Estimated by a model fitted to DFT

| Compound | Theory | Remark | Work of separation [J/m²] |
|---|---|---|---|
| Pnma SrRuO3(010) on Amm2 BaTiO3(100) | ML-estimated r2SCAN+rVV10 | this method failed a lab check: work of separation | 3.01 |
| Cmc2_1 Ge2ON2(110) with a Pm-3m NdHg(100) overlayer | ML-estimated r2SCAN+rVV10 | this method failed a lab check: work of separation | 3.32 |
| Pm-3m VTc(111) with a Pmmn Cu3Al(001) overlayer | ML-estimated r2SCAN+rVV10 | - | 3.93 |
| Pm-3m ScRh3(100) on I4/mmm VNi3(001) | ML-estimated r2SCAN+rVV10 | - | 5.56 |
| Cmcm TlI(001) with a Pm-3m Ti3InN(100) overlayer | ML-estimated r2SCAN+rVV10 | this method failed a lab check: work of separation | 1.01 |
| R-3m NiCl2(0001) with a P-3m1 MgI2(0001) overlayer | ML-estimated r2SCAN+rVV10 | - | 0.21 |
| Sr(111) on CaZrO3(001) (orthorhombic perovskite structure) | ML-estimated r2SCAN+rVV10 | this method failed a lab check: a work of adhesion's change between two substrates | 0.75 |
| Pm-3m SrTl(100) with a P4/mmm MnIr(112) overlayer | ML-estimated r2SCAN+rVV10 | - | 2.68 |
| Pd(111) bonded to TiSi2(001) (C54 type) | ML-estimated r2SCAN+rVV10 | this method has passed no lab check, and failed one on pairs that react | 4.27 |
| I4/mcm W5Si3(100) on P4/mmm TiAl(101) | ML-estimated r2SCAN+rVV10 | - | 3.05 |
| R-3m MoB2(10-14) on Pnma SrCO3(001) | ML-estimated r2SCAN+rVV10 | this method failed a lab check: work of separation | 0.89 |
| Fd-3m PrMg2(111) with a R-3m Y2C(0001) overlayer | ML-estimated r2SCAN+rVV10 | - | 1.77 |